Machine-learning estimates, not calculations

Task: estimate the ML-estimated r2SCAN+rVV10 result for TaN(10-10) (P-62m) on tetragonal Sn(100).
Answer: separation work 2.47 J/m²

Task: estimate the ML-estimated r2SCAN+rVV10 result for cubic LaSb(100) on cubic HoTe(100).
Answer: separation work 0.82 J/m²

Task: estimate the ML-estimated r2SCAN+rVV10 result for cubic ScN(100) on cubic ZnS(110).
Answer: separation work 0.54 J/m²

Task: estimate the ML-estimated r2SCAN+rVV10 result for tetragonal TiAl3(001) on orthorhombic ZrO2(100) (remark: this method failed a lab check: work of separation).
Answer: separation work 1.75 J/m²

Q: What does ML-estimated r2SCAN+rVV10 give for Pm-3m CsBr(110) on Fm-3m RbH(100)?
A: The separation work is 0.29 J/m².

Task: estimate the ML-estimated r2SCAN+rVV10 result for orthorhombic LaRh(010) on orthorhombic V2B3(111).
Answer: separation work 2.47 J/m²

Q: What does ML-estimated r2SCAN+rVV10 give for I4/mmm Pa(110) on P63/mmc Ru(10-11)?
A: The separation work is 5.81 J/m².

Task: estimate the ML-estimated r2SCAN+rVV10 result for tetragonal ZnGeP2(110) on cubic LiBr(100).
Answer: separation work 0.33 J/m²

Task: estimate the ML-estimated r2SCAN+rVV10 result for hexagonal TaB2(0001) on cubic LaAlO3(110) (remark: this method failed a lab check: work of separation).
Answer: separation work 2.19 J/m²

Task: estimate the ML-estimated r2SCAN+rVV10 result for orthorhombic Ti6Ge5(010) on cubic Nb3Te(100).
Answer: separation work 3.39 J/m²

Q: What does ML-estimated r2SCAN+rVV10 give for cubic NiSi2(110) on tetragonal Cu2ZnGeS4(110) (remark: this method failed a lab check: work of separation)?
A: The separation work is 0.95 J/m².

Q: What does ML-estimated r2SCAN+rVV10 give for tetragonal WSi2(110) on cubic Nb(111)?
A: The separation work is 4.32 J/m².

Q: What does ML-estimated r2SCAN+rVV10 give for cubic Ca(111) on cubic TaN(100)?
A: The separation work is 1.46 J/m².

Q: What does ML-estimated r2SCAN+rVV10 give for Pm-3m PaIr3(100) on Fm-3m BaS(100) (remark: this method failed a lab check: work of separation)?
A: The separation work is 1.39 J/m².

Q: What does ML-estimated r2SCAN+rVV10 give for I-42m Zr3GeO8(001) on Fm-3m SrCl2(110)?
A: The separation work is 0.59 J/m².

Q: What does ML-estimated r2SCAN+rVV10 give for cubic CdF2(111) on monoclinic Y2GeO5(20-1)?
A: The separation work is 1.45 J/m².

Q: What does ML-estimated r2SCAN+rVV10 give for cubic Mo(100) on tetragonal BAsO4(100) (remark: this method failed a lab check: work of separation)?
A: The separation work is 2.94 J/m².

Task: estimate the ML-estimated r2SCAN+rVV10 result for Fm-3m ThP(100) on C2/m CuAl(11-2).
Answer: separation work 1.77 J/m²

Task: estimate the ML-estimated r2SCAN+rVV10 result for tetragonal Sn(110) on rhombohedral RbErS2(10-14) (remark: this method failed a lab check: work of separation).
Answer: separation work 0.5 J/m²

Task: estimate the ML-estimated r2SCAN+rVV10 result for cubic Cu3Au(100) on tetragonal InGaAs2(001) [zincblende (100)] (remark: this method failed a lab check: work of separation).
Answer: separation work 1.88 J/m²

Task: estimate the ML-estimated r2SCAN+rVV10 result for cubic TaN(100) on cubic V(110).
Answer: separation work 4.07 J/m²

Q: What does ML-estimated r2SCAN+rVV10 give for Nb(110)/Al-terminated Nb2AlC(0001) (211 MAX type) (remark: this method has passed no lab check, and failed one on pairs that react)?
A: The ideal work of separation (W_sep) is 4.08 J/m².

Q: What does ML-estimated r2SCAN+rVV10 give for tetragonal Ba3SiO5(001) on cubic YN(100)?
A: The separation work is 0.85 J/m².

Q: What does ML-estimated r2SCAN+rVV10 give for trigonal Ho2O2Se(0001) on trigonal GaAsO4(0001)?
A: The separation work is 1.53 J/m².

Q: What does ML-estimated r2SCAN+rVV10 give for monoclinic NbSb2(10-1) on tetragonal Sn(101)?
A: The separation work is 0.94 J/m².

Task: estimate the ML-estimated r2SCAN+rVV10 result for hexagonal LaZn5(10-10) on tetragonal Mo2B(211).
Answer: separation work 3.21 J/m²

Task: estimate the ML-estimated r2SCAN+rVV10 result for cubic NdPt2(100) on cubic ZnS(110) (remark: this method failed a lab check: work of separation).
Answer: separation work 1.69 J/m²

Q: What does ML-estimated r2SCAN+rVV10 give for monoclinic TaAs2(10-1) on hexagonal AuSn(10-11)?
A: The separation work is 1.22 J/m².

Task: estimate the ML-estimated r2SCAN+rVV10 result for orthorhombic ScGe(001) on hexagonal Dy(10-11).
Answer: separation work 2.17 J/m²

Q: What does ML-estimated r2SCAN+rVV10 give for hexagonal MoP(10-10) on orthorhombic PtGe2(101)?
A: The separation work is 2.08 J/m².

Q: What does ML-estimated r2SCAN+rVV10 give for monoclinic MgWO4(110) on orthorhombic Bi2TeO6(010)?
A: The separation work is 1.22 J/m².

Task: estimate the ML-estimated r2SCAN+rVV10 result for cubic YB12(110) on tetragonal Cu2ZnSnS4(001) (remark: this method failed a lab check: work of separation).
Answer: separation work 1.99 J/m²